N on S's site in Ag2MgSiSe3S [Cm] was studied in ML-r2SCAN with HSE06 band edges (remark: further charges may be stable), where its transition level above valence band (0/-1) equals 0.3 eV.
Within ML-r2SCAN with HSE06 band edges, an O monovacancy (V(O)) in Fe6Si5O16 [No. 42] (remark: further charges may be stable) is found to have a transition level above valence band (0/-1) of 2.7 eV.
Within ML-HSE06, interstitial S in CdB4S7 [Pmn21] (remark: further charges may be stable) is found to have a transition level above valence band (0/-1) of 2.5 eV.
Within ML-r2SCAN with HSE06 band edges, H on the C site (H(C)) in C6H11NO2 [No. 6] (remark: further charges may be stable) is found to have a transition level above valence band (0/-1) of 3.2 eV.
Interstitial Si in Al4SiO4 [Cmc21] was studied in ML-r2SCAN with HSE06 band edges (remark: further charges may be stable), where its transition level above valence band (0/-1) equals 2.5 eV.
N on Ge's site in GeB3 [P-4m2] was studied in ML-r2SCAN with HSE06 band edges (remark: further charges may be stable), where its transition level above valence band (0/-1) equals 1.2 eV.
Within ML-HSE06, a Pt substitutional on Mo (Pt(Mo)) in BaMo4O8(PO4)2 [No. 121] (remark: further charges may be stable) is found to have a transition level above valence band (0/-1) of 1.7 eV.
An Al substitutional on Si (Al(Si)) in BeSiAs2 [No. 122] was studied in ML-r2SCAN with HSE06 band edges (remark: further charges may be stable), where its transition level above valence band (0/-1) equals 0.1 eV.
Interstitial Se in Al2Ag2Te3Se [C2/m] was studied in ML-HSE06 (remark: further charges may be stable), where its transition level above valence band (0/-1) equals 1.2 eV.
Ba on the Mg site (Ba(Mg)) in BaMg3HfN4 [No. 88] was studied in ML-DD-RSH-CAM (remark: further charges may be stable), where its transition level above valence band (0/-1) equals 3.6 eV.
Within ML-r2SCAN+rVV10 with HSE06 band edges, a Ba substitutional on K (Ba(K)) in K2Pd3Te4 [No. 69] (remark: further charges may be stable) is found to have a transition level above valence band (0/-1) of 1.1 eV.
C on P's site in SrLaP2 [P-62m] was studied in ML-HSE06 (remark: further charges may be stable), where its transition level above valence band (0/-1) equals 0.9 eV.
Within ML-HSE06, a N substitutional on O (N(O)) in Mg3NiO4 [No. 47] (remark: further charges may be stable) is found to have a transition level above valence band (0/-1) of 1.8 eV.
Within ML-HSE06, a Ni monovacancy (V(Ni)) in WGeNi3O8 [No. 156] (remark: further charges may be stable) is found to have a transition level above valence band (0/-1) of 0.9 eV.
Within ML-HSE06, a Zn substitutional on Sr (Zn(Sr)) in SrMgB2O5 [No. 14] (remark: further charges may be stable) is found to have a transition level above valence band (0/-1) of 5.2 eV.
Within ML-r2SCAN with HSE06 band edges, a vanadium substitutional on Ca in Ca3Al2P4 [No. 15] (remark: further charges may be stable) is found to have a transition level above valence band (0/-1) of 1.6 eV.
An O substitutional on As (O(As)) in Ge3As2Te6 [No. 8] was studied in ML-r2SCAN with HSE06 band edges (remark: further charges may be stable), where its transition level above valence band (0/-1) equals 0.0 eV.
Within ML-r2SCAN with HSE06 band edges, N on O's site in AgGaO2 [R-3m] (remark: further charges may be stable) is found to have a transition level above valence band (0/-1) of 0.7 eV.
Mn on Sc's site in Sc2Si2O7 [Fd-3m] was studied in ML-r2SCAN with HSE06 band edges (remark: further charges may be stable), where its transition level above valence band (0/-1) equals 2.7 eV.
Within ML-r2SCAN with HSE06 band edges, a Li substitutional on Zn (Li(Zn)) in Mg3ZnTe4 [No. 215] (remark: further charges may be stable) is found to have a transition level above valence band (0/-1) of 0.5 eV.
Within ML-r2SCAN with HSE06 band edges, a Si substitutional on vanadium (Si(V)) in bismuth vanadate [No. 141] (remark: further charges may be stable) is found to have a transition level above valence band (0/-1) of 0.5 eV.
Within ML-r2SCAN with HSE06 band edges, an As substitutional on S (As(S)) in copper niobium sulfide [No. 215] (remark: further charges may be stable) is found to have a transition level above valence band (0/-1) of 1.0 eV.
Within ML-r2SCAN with HSE06 band edges, Ge on Sb's site in IrSb2 [P21/c] (remark: further charges may be stable) is found to have a transition level above valence band (0/-1) of 0.0 eV.
A Cd monovacancy (V(Cd)) in Na4CdP2 [No. 24] was studied in ML-HSE06 (remark: further charges may be stable), where its transition level above valence band (0/-1) equals 0.6 eV.
Within ML-HSE06, S vacancy in Li2CdSiTe2S2 [C2] (remark: further charges may be stable) is found to have a transition level above valence band (0/-1) of 2.4 eV.
Within ML-r2SCAN with HSE06 band edges, the N self-interstitial (N(i)) in Sr2LaPaN4 [No. 10] (remark: further charges may be stable) is found to have a transition level above valence band (0/-1) of 1.0 eV.
Within ML-r2SCAN+rVV10 with HSE06 band edges, a Cl substitutional on O (Cl(O)) in antimony trioxide [No. 166] (remark: further charges may be stable) is found to have a transition level above valence band (0/-1) of 2.5 eV.
Within ML-HSE06, the F self-interstitial (F(i)) in calcium tetrafluoroborate [No. 12] (remark: further charges may be stable) is found to have a transition level above valence band (0/-1) of 3.1 eV.
A S monovacancy (V(S)) in gallium(II) sulfide [No. 12] was studied in ML-HSE06 (remark: further charges may be stable), where its transition level above valence band (0/-1) equals 1.9 eV.
A N substitutional on S (N(S)) in Mg5Se4S [No. 71] was studied in ML-r2SCAN with HSE06 band edges (remark: further charges may be stable), where its transition level above valence band (0/-1) equals 0.2 eV.
Within ML-r2SCAN+rVV10 with HSE06 band edges, a F substitutional on As (F(As)) in RbBaAs [No. 216] (remark: further charges may be stable) is found to have a transition level above valence band (0/-1) of 1.7 eV.
Within ML-DD-RSH-CAM, a Co substitutional on Mg (Co(Mg)) in Mg2Ti3O8 [No. 12] (remark: further charges may be stable) is found to have a transition level above valence band (0/-1) of 4.9 eV.